{"compound": "SrMn2CrF8", "space_group": "Cmmm", "method": "ML-r2SCAN+U", "P-wave velocity VP [km s⁻¹]": 5.2}
{"compound": "BiSc3Se2", "space_group": "Ama2", "method": "ML-r2SCAN+rVV10", "mass density [g/cm3]": 6.1}
{"compound": "C6H12I4Tl2N4", "space_group": "Fddd", "method": "ML-r2SCAN with spin–orbit coupling", "conduction-band spin-splitting constant α [eV Å]": 0.000}
{"compound": "Sc2SiSe5", "space_group": "Cmc21", "method": "ML-DFT (r2SCAN)", "largest squared thickness coupling factor [%]": 0.4}